These calculated values have been blurred a little, so none is exact

approximate HSE06 gives Sn replacing a Si atom paired with a Cu interstitial in silicon a binding energy, neutral complex from neutral partners of 0 eV.